In place of calculations or measurements, all entries below give a machine-learned model's estimate of what the named method would yield. Some random noise has been added.

Estimated relaxed separation work (lower of the values for leaving the impurity on the film or on the substrate) for Ru(0001) deposited over 6.4 fluorine atoms per square nanometre on Zr-terminated aluminium diboride-type ZrB$_{2}$(0001) (remark: this method has passed no lab check, and failed one on pairs that react) (ML-predicted r²SCAN+rVV10): about 1.4 J/m².
With exchange and correlation described by ML-predicted DFT-r2SCAN, the work of separation for Pd(001) deposited over an amount of boron equivalent to 1 ML on Al$_{2}$O$_{3}$(11-20) (corundum type) (remark: not checked against measurements) is 0.5 J/m².
Note on baryte-type BaSO$_{4}$(100) covered first with magnesium at 11.2 atoms per nm² and then with Au(111) (remark: not checked against measurements): relaxed separation energy per unit area with ML-predicted DFT-r2SCAN is 0.3 J/m².
The ML-predicted DFT-r2SCAN value of the work of adhesion (energy per area to part the interface into relaxed surfaces, leaving the impurity where the energy is lower) for Rh(111) bonded to δ-MoN-type MoN(10-11) with 6.2e14 carbon atoms per square centimetre in between (remark: not checked against measurements) is about 2.68 J/m².
The ML-predicted DFT-r2SCAN functional places the relaxed work of separation (impurity left on the energetically preferred surface) for Ag(001) on Ta-terminated 211 MAX-type Ta$_{2}$AlC(0001) with 5.1 silicon atoms per square nanometre between them (remark: not checked against measurements) at 2.26 J/m².
Method: ML-predicted r²SCAN+rVV10; property: relaxed work of separation (impurity left on the energetically preferred surface); structure: the CuPd(110)/spinel-type ZnGa$_{2}$O$_{4}$(001) interface after the addition of 5.8e14 boron atoms per square centimetre (remark: this method failed a lab check: a work of adhesion's change between two substrates); value: about 2.4 J/m².
Within the ML-predicted r²SCAN+rVV10 approximation, the relaxed adhesion energy (work per area to split the interface, minimized over which surface keeps the impurity) for the interface between Au(111) and lithium niobate-type LiNbO$_{3}$(11-20) containing 0.18 ML of boron (remark: this method failed a lab check: a work of adhesion's change between two substrates) takes the value about 1.1 J/m².
Here the relaxed separation work (lower of the values for leaving the impurity on the film or on the substrate) for an interface holding silicon at an areal density of 5.7 nm^-2 between Al(001) and cubic perovskite-type SrVO$_{3}$(110) (remark: not checked against measurements) is given by ML-predicted DFT-r2SCAN as 1.0 J/m².
Entry for an overlayer of Be(0001) on Mo-terminated rhombohedral MoB2-type MoB$_{2}$(0001) with fluorine at a dose of 3.2e14 cm^-2 at the buried interface (remark: this method has passed no lab check, and failed one on pairs that react): ML-predicted r²SCAN+rVV10 relaxed interfacial work of separation = 2.73 J/m².
In this work, the relaxed film-substrate work of separation for Sn(100) on TiSi$_{2}$(001) (C54 type) with an amount of nitrogen equivalent to 0.58 ML between them (remark: not checked against measurements) at the ML-predicted DFT-r2SCAN level is 0.2 J/m².
The interfacial work of separation that ML-predicted r²SCAN+rVV10 assigns to the NiAl(110)/antifluorite-type Li$_{2}$O(110) junction incorporating magnesium at a dose of 2.3e14 cm^-2 (remark: this method failed a lab check: a work of adhesion's change between two substrates) is 1.0 J/m².
Next is the Al$_{3}$Sc(111)/Zr-terminated aluminium diboride-type ZrB$_{2}$(0001) interface with a sheet density of 1.2e15 boron atoms per cm² (remark: this method has passed no lab check, and failed one on pairs that react), where ML-predicted r²SCAN+rVV10 puts the relaxed work of separation at about 3.3 J/m².
